# Output of a DFT surrogate for real and hypothetical materials (not first-principles results)

Ta0.68Hf0.24Al0.08O2.3 glass by ML-r2SCAN+rVV10 (remark: a learned potential made the glass) -> E_form -3.19 eV per atom
WZrGeOxNy glass (W:Zr:Ge = 81:11:8, O:N = 36:64) by ML-r2SCAN+rVV10 (remark: a learned potential made the glass) -> E_form -1.27 eV per atom
amorphous Ga11Te56S33 by ML-r2SCAN+rVV10 (remark: a learned potential made the glass) -> E_form -0.10 eV per atom
SiZrOxNy glass (Si:Zr = 95:5, O:N = 70:30) by ML-r2SCAN+rVV10 (remark: a learned potential made the glass) -> E_form -2.33 eV per atom
SiYTaOxNy glass (Si:Y:Ta = 72:23:5, O:N = 61:39) by ML-r2SCAN+rVV10 (remark: a learned potential made the glass) -> E_form -2.39 eV per atom
SiBaZrOxNy glass (Si:Ba:Zr = 49:31:20, O:N = 86:14) by ML-r2SCAN+rVV10 (remark: a learned potential made the glass) -> E_form -2.98 eV per atom
glassy Rh0.54Hf0.29Si0.17 by ML-DFT-r2SCAN (remark: a learned potential made the glass) -> E_form -0.79 eV per atom
Ge0.47Ga0.24B0.19Sn0.1O1.785 glass by ML-r2SCAN+rVV10 (remark: a learned potential made the glass) -> E_form -1.88 eV per atom
Ta0.63W0.37O2.685 glass by ML-r2SCAN+rVV10 (remark: a learned potential made the glass) -> E_form -2.70 eV per atom
SiAlOxNy glass (Si:Al = 65:35, O:N = 53:47) by ML-r2SCAN+rVV10 (remark: a learned potential made the glass) -> E_form -2.07 eV per atom
Si0.83Sn0.17O2 glass by ML-r2SCAN+rVV10 (remark: a learned potential made the glass) -> E_form -2.71 eV per atom
Hf0.77B0.11La0.08Zr0.04O1.905 glass by ML-r2SCAN+rVV10 (remark: a learned potential made the glass) -> E_form -3.64 eV per atom
Ge0.15Te0.36Se0.49 glass by ML-r2SCAN+rVV10 (remark: a learned potential made the glass) -> E_form -0.04 eV per atom
glassy W0.51Fe0.3Ti0.05B0.14 by ML-DFT-r2SCAN (remark: a learned potential made the glass) -> E_form 0.22 eV per atom
Fe0.13Si0.35B0.52 glass (2.801 g/cc) by ML-r2SCAN+rVV10 (remark: a learned potential made the glass) -> E_form 0.23 eV per atom
amorphous Si42La37Zr21 oxide by ML-r2SCAN+rVV10 (remark: a learned potential made the glass) -> E_form -3.45 eV per atom
glassy Pb0.84Cu0.11Zr0.05 by ML-DFT-r2SCAN (remark: a learned potential made the glass) -> E_form 0.05 eV per atom
Ta0.7Y0.3O2.2 glass by ML-r2SCAN+rVV10 (remark: a learned potential made the glass) -> E_form -3.28 eV per atom
Ag0.25Se0.65S0.1 glass by ML-r2SCAN+rVV10 (remark: a learned potential made the glass) -> E_form 0.05 eV per atom
In0.67Ti0.15Zn0.1Ge0.08O1.565 glass by ML-r2SCAN+rVV10 (remark: a learned potential made the glass) -> E_form -2.02 eV per atom
Si0.76Zn0.24O1.76 glass by ML-r2SCAN+rVV10 (remark: a learned potential made the glass) -> E_form -2.70 eV per atom
As0.07Sb0.57Se0.36 glass by ML-r2SCAN+rVV10 (remark: a learned potential made the glass) -> E_form -0.04 eV per atom
SiCaOxNy glass (Si:Ca = 83:17, O:N = 63:37) by ML-r2SCAN+rVV10 (remark: a learned potential made the glass) -> E_form -2.28 eV per atom
Si–C–N glass (38 at.% Si, 42 at.% C and 20 at.% N, 2.903 g/cc) by ML-r2SCAN+rVV10 (remark: a learned potential made the glass) -> E_form -0.08 eV per atom
In0.14Sb0.46Se0.4 glass by ML-r2SCAN+rVV10 (remark: a learned potential made the glass) -> E_form -0.18 eV per atom
W0.3Si0.56Se0.14 glass by ML-r2SCAN+rVV10 (remark: a learned potential made the glass) -> E_form 0.06 eV per atom
SiBOxNy glass (Si:B = 73:27, O:N = 24:76) by ML-r2SCAN+rVV10 (remark: a learned potential made the glass) -> E_form -1.39 eV per atom
Ta0.7Cu0.27N0.03 glass (2.896 g/cc) by ML-r2SCAN+rVV10 (remark: a learned potential made the glass) -> E_form 0.35 eV per atom
amorphous Fe37Si48Ba15 by ML-DFT-r2SCAN (remark: a learned potential made the glass) -> E_form -0.08 eV per atom
glassy Fe0.81Co0.07Nb0.04B0.08 by ML-DFT-r2SCAN (remark: a learned potential made the glass) -> E_form 0.10 eV per atom
glassy Zr0.52Ni0.38Ir0.1 by ML-DFT-r2SCAN (remark: a learned potential made the glass) -> E_form -0.39 eV per atom
Al0.44Ti0.29Sr0.27O1.51 glass by ML-r2SCAN+rVV10 (remark: a learned potential made the glass) -> E_form -3.30 eV per atom